# Learned estimates of DFT results for real and hypothetical materials

- ZrZnPtGe2 [I-4m2]: ML-DFT-r2SCAN absorption of a small sphere in water (400 to 700 nm) 12.4 μm²/μm³
- Ba2RhPd [P-3m1]: ML-DFT-r2SCAN absorption of a small sphere in water (400 to 700 nm) 16.5 μm²/μm³
- LaNi2Si10 [Cmcm]: ML-DFT-r2SCAN absorption of a small sphere in water (400 to 700 nm) 9.7 μm²/μm³
- TaNb4S4 [Pm]: ML-DFT-r2SCAN absorption of a small sphere in water (400 to 700 nm) 13.3 μm²/μm³
- Pd4NiLa2 [C2/m]: ML-DFT-r2SCAN absorption of a small sphere in water (400 to 700 nm) 14.4 μm²/μm³
- TiRu3Si2 [P6/mmm]: ML-DFT-r2SCAN absorption of a small sphere in water (400 to 700 nm) 12.0 μm²/μm³
- Y8Ge3S5 [R-3m]: ML-r2SCAN+rVV10 absorption of a small sphere in water (400 to 700 nm) 17.0 μm²/μm³
- La2Pt3Ga5 [Ibam]: ML-DFT-r2SCAN absorption of a small sphere in water (400 to 700 nm) 17.5 μm²/μm³
- La11Mg6Fe12Pt4Se6 [C2/m]: ML-DFT-r2SCAN absorption of a small sphere in water (400 to 700 nm) 16.9 μm²/μm³
- Mn4V3Cr2Cu2Rh [Imma]: ML-DFT-r2SCAN absorption of a small sphere in water (400 to 700 nm) 10.6 μm²/μm³
- Yb2Mg2Zn12Cu3Ru9 [Pmmm]: ML-DFT-r2SCAN absorption of a small sphere in water (400 to 700 nm) 16.4 μm²/μm³
- La2IrZn5 [Cmcm]: ML-DFT-r2SCAN absorption of a small sphere in water (400 to 700 nm) 18.5 μm²/μm³
- Y3IrAl3Sn2 [P-62m]: ML-DFT-r2SCAN absorption of a small sphere in water (400 to 700 nm) 10.1 μm²/μm³
- La3Ni2Cu4 [C2/m]: ML-DFT-r2SCAN absorption of a small sphere in water (400 to 700 nm) 17.9 μm²/μm³
- InPd4CuGa2 [R-3m]: ML-DFT-r2SCAN absorption of a small sphere in water (400 to 700 nm) 32.3 μm²/μm³
- Y3Al17Co2Sn3Sb2 [Immm]: ML-DFT-r2SCAN absorption of a small sphere in water (400 to 700 nm) 10.0 μm²/μm³
- CaRuGa4 [Pmma]: ML-DFT-r2SCAN absorption of a small sphere in water (400 to 700 nm) 12.3 μm²/μm³
- Y4SnTeS2 [P2/m]: ML-DFT-r2SCAN absorption of a small sphere in water (400 to 700 nm) 19.5 μm²/μm³
- SrY6Cu8Sn2Pt3 [P1]: ML-DFT-r2SCAN absorption of a small sphere in water (400 to 700 nm) 19.6 μm²/μm³
- HfZr3Al2 [I-4m2]: ML-DFT-r2SCAN absorption of a small sphere in water (400 to 700 nm) 14.1 μm²/μm³
- ScPd6Mg5 [Cmmm]: ML-DFT-r2SCAN absorption of a small sphere in water (400 to 700 nm) 25.9 μm²/μm³
- LaScMgGa [F-43m]: ML-DFT-r2SCAN absorption of a small sphere in water (400 to 700 nm) 14.6 μm²/μm³
- Ba4Hf3Zr4Al4Zn2Au3 [P3m1]: ML-DFT-r2SCAN absorption of a small sphere in water (400 to 700 nm) 17.1 μm²/μm³
- Ta2WTe [P4/nmm]: ML-r2SCAN+rVV10 absorption of a small sphere in water (400 to 700 nm) 11.9 μm²/μm³